Machine-learning estimates, not calculations

Calculations on the Na-on-Hf substitution as a nearest neighbour of Nb occupying one Hf site in monoclinic HfO2 with ML-estimated HSE06 (remark: shallow levels aren't counted) yield a transition level above valence band (0/-2) of 1.38 eV.
With ML-estimated HSE06, we obtain for the nearest-neighbour configuration of a single N atom replacing Si and a single Mg atom replacing Si in 4H-SiC (P63mc) (remark: shallow levels aren't counted) a +1/0 ionization level above the VBM of 0.37 eV.